Machine-learning estimates, not calculations

With surrogate r2SCAN, we obtain for substitutional Mg on the Ti sublattice diffusing with a Ti vacancy in TiC (rock-salt) a hopping barrier for long-range diffusion of 4.9 eV.
With ML-estimated HSE06, we obtain for a vacant Zn site beside Ca on the In site in InGaZnO4 in P2/m (an ordered alloy) a binding energy (positive if they attract) (between neutral defects) of 1.41 eV.
Calculations on substitutional Na on the W sublattice diffusing with a W vacancy in bcc W with estimated r2SCAN yield a hopping barrier for long-range diffusion of 2.01 eV.
With ML-HSE06, we obtain for N on As's site next to interstitial Be in zinc-blende BAs a stabilization energy of the pair in N_As(-1) + Be_i(0) → N_As–Be_i(-1) of 1.01 eV.
Calculations on the Mg_Zr-Si_O pair in monoclinic ZrO2 with ML-estimated HSE06 yield a binding energy of the -2 complex of 0.74 eV.
Calculations on Pd in place of one Si atom beside N at a Ge site in SiGe, ordered as zinc blende (the real alloy is random) with ML-predicted HSE06 (remark: shallow levels aren't counted) yield a ε(0/-1) − E_V of 0.4 eV.
Calculations on substitutional C on the O site as a nearest neighbour of a single O interstitial in alpha-quartz SiO2 in P3221 with ML-estimated HSE06 yield a binding energy for C_O(0) + O_i(-2) → C_O–O_i(-2) of 1.39 eV.
With ML-estimated HSE06, we obtain for O on Se's site next to Te on Se's site in zinc-blende ZnSe (remark: shallow levels aren't counted) a transition level for +2/0 relative to the VBM of 0.05 eV.